Surrogate-model predictions for possibly hypothetical materials (not first-principles results)

MnFeGa2 (space group P-1) | ML-DFT-r2SCAN | total magnetic moment per atom: 0.001 Bohr magnetons per atom
GaMnSc3Te7 (space group P63), temperature: 300 K | ML-DFT-r2SCAN | volumetric heat capacity at constant volume: 1.40 MJ/(m³ K)
FeKAs (space group P4/nmm) | ML-r2SCAN+rVV10 | C11: 80 GPa
Y3Sc21Ga32Mo16 (space group C2/m) | ML-DFT-r2SCAN | C13: 63 GPa